Machine-learning estimates, not calculations

Formula & Theory & Remark & Work of separation [J/m²] \\
\hline
Nb$_3$Te$_4$(10$\bar{1}$0) (P6$_3$/m)/RbI(110) (Fm$\bar{3}$m) interface & ML-r2SCAN+rVV10 & this method failed a lab check: work of separation & 0.46 \\